{"formula": "amorphous Fe74B20Ta6", "xc": "ML-DFT (r2SCAN)", "remark": "a learned potential made the glass", "material density [g cm⁻³]": 8.31}
{"formula": "amorphous 90.7SiO2–9.3La2O3 (mol%)", "xc": "ML-DFT (r2SCAN)", "remark": "a learned potential made the glass", "predicted Eg including tail states [eV]": 4.55}